# Values estimated by a neural network for possibly hypothetical materials (not calculations)

- (101̄0) Pd₃Zn₂O₈ surface [No. 186], from the bulk band edges: ML-r2SCAN+U ionization potential 7.1 eV
- TaNbN2O2 [Cmce], (010) surface, from the bulk band edges: ML-r²SCAN ionization potential 6.9 eV
- HfV2O4 [Fd-3m], (111) surface, from the bulk band edges: ML-r2SCAN+U ionization potential 3.1 eV
- Sr2RuO4 [Pbca], (010) surface, from the bulk band edges: ML-HSE06 ionization potential 3.6 eV
- (112̄) K₄Cs₂TeSe₂I₁₈ surface [No. 15], from the bulk band edges: ML-HSE06 ionization potential 6.2 eV
- (110) CaSnSe₂ surface [No. 26], from the bulk band edges: ML-r2SCAN+rVV10 ionization potential 4.4 eV
- (103̄) double perovskite RuEuSr₂O₆ surface, from the bulk band edges: ML-HSE06 ionization potential 6.3 eV
- (001) Pt₂AgIn₅Al₃FrS₁₀ surface [No. 115], from the bulk band edges: ML-r²SCAN ionization potential 2.5 eV